Values estimated by a neural network for known or invented materials (not calculations):

[ML-r2SCAN+rVV10] interface between Li(110) and TaSi2(0001) (remark: this method failed a lab check): separation work = 2.08 J/m²